Estimated by a model fitted to DFT

formula	method	work of separation [J/m²]
AlInAs2 (100) [P-4m2] [zincblende (110)] on CaS (100) [Fm-3m]	ML-predicted r2SCAN+rVV10	0.64
Ga2Se3 (010) [Cc] on Ge (100) [Fd-3m]	ML-predicted r2SCAN+rVV10	0.9
PdSe2 (001) [Pbca] on BaTiO3 (100) [Amm2]	ML-predicted r2SCAN+rVV10	0.68
GaN (11-20) [P63mc] on ZrO2 (210) [Pca21]	ML-predicted r2SCAN+rVV10	1.59
Y3Ge5 (010) [Fdd2] on Nb2GaC (0001) [P63/mmc]	ML-predicted r2SCAN+rVV10	3.24
ScAl3C3 (0001) [P63/mmc] on AlInAs2 (112) [P-4m2] [zincblende (110)]	ML-predicted r2SCAN+rVV10	1.9
Pm-3m TlCl(110) on I-42m Cu2ZnGeSe4(001)	ML-predicted r2SCAN+rVV10	0.51
Zn2SnO4 (101) [Imma] [spinel (111)] on LaYO3 (110) [Pnma]	ML-predicted r2SCAN+rVV10	1.96